ML-r²SCAN with HSE06 band edges gives a PdCoO2 contact on SiGe(001) (remark: this method failed a lab check) an Ec − EF at the interface of 0.53 eV.